Please note that all values here are machine-learned estimates of the indicated method's results, not actual calculations or measurements. Some random noise has been added.

Turning to the Na_i defect paired with F occupying one As site at nearest-neighbour distance in In0.5Ga0.5As, with In and Ga in alternate (001) planes (the real alloy is mostly random), the estimated HSE06 defect-pair binding energy (all species neutral, positive for attraction) amounts to about 1.5 eV.
For the neutral-state binding energy of the nearest-neighbour configuration of Si at a site normally held by Ga and the Y_Ga substitutional defect in zinc-blende GaAs, estimated HSE06 yields 0.4 eV.
Question: For an extra O atom between lattice sites as a nearest neighbour of a single B interstitial in GaAs, what is the binding energy (energy released when two neutral defects form a neutral pair) in estimated HSE06? Answer: 2.9 eV.
Estimated HSE06 binding energy (drop in energy from two distant neutral defects to one neutral pair) for AlAs containing P at a site normally held by As and P at a site normally held by As as nearest neighbours: about 0.57 eV.
The short answer is that the estimated HSE06 binding energy for SnO2 (P42/mnm) with the Nb-on-Sn substitution sitting right next to one Fe atom in an interstitial position (remark: all defects neutral) is 0.8 eV.
Property: binding energy (energy released when two neutral defects form a neutral pair); system: the O-on-N substitution and Br occupying one N site on neighbouring sites in Si3N4 (P63/m); estimated HSE06 value: 1.5 eV.
